According to an ML model of a dielectric-dependent hybrid+SOC, KNbO3/SrZr0.75Hf0.25O3 on SrZr0.5Hf0.5O3(001) (remark: this method failed a lab check) has a CBO (SrZr0.75Hf0.25O3 relative to KNbO3) of 2.6 eV.